Machine-learning estimates (not calculations):

Task: estimate the ML-r2SCAN+rVV10 result for R-3m PtTe(0001) on F-43m CdS(111)A (remark: this method failed a lab check).
Answer: interface separation energy 0.5 J m-2

Task: estimate the ML-r2SCAN+rVV10 result for HoNiSb(110) on rhombohedral CuAlO2(01-12) (remark: this method failed a lab check).
Answer: interface separation energy 1.2 J m-2

Task: estimate the ML-r2SCAN+rVV10 result for Ca3Ti2O7(100) on YBO3(100) (remark: this method failed a lab check).
Answer: interface separation energy 1.5 J m-2

Task: estimate the ML-r2SCAN+rVV10 result for MoB(001) on CdSnP2(110) (remark: this method failed a lab check).
Answer: interface separation energy 1.8 J m-2

Q: What does ML-r2SCAN+rVV10 give for GeSb2Te4(0001) on ZnO(0001)B, fit 2 (remark: this method failed a lab check)?
A: The interface separation energy is 0.7 J m-2.

Task: estimate the ML-r2SCAN+rVV10 result for BaO(100) on Cu(110), fit 4 (remark: this method failed a lab check).
Answer: interface separation energy 1.2 J m-2

Q: What does ML-r2SCAN+rVV10 give for Fm-3m LaBi(100) on R-3m Sb2Te2Se(0001), fit 2 (remark: this method failed a lab check)?
A: The interface separation energy is 0.4 J m-2.

Q: What does ML-r2SCAN+rVV10 give for BiOCl(001) on ScAlCO(10-11) (remark: this method failed a lab check)?
A: The interface separation energy is 0.6 J m-2.

Q: What does ML-r2SCAN+rVV10 give for P42/mnm FeF2(101) on P63/mmc Sm(0001) (remark: this method failed a lab check)?
A: The interface separation energy is 2.4 J m-2.

Q: What does ML-r2SCAN+rVV10 give for Au(100) on Cu(110), fit 4 (remark: this method failed a lab check)?
A: The interface separation energy is 3.0 J m-2.

Q: What does ML-r2SCAN+rVV10 give for HfIr3(110) on CsGeI3(11-20) (remark: this method failed a lab check)?
A: The interface separation energy is 1.6 J m-2.

Q: What does ML-r2SCAN+rVV10 give for CuAu(101) on GeS(001) (remark: this method failed a lab check)?
A: The interface separation energy is 0.9 J m-2.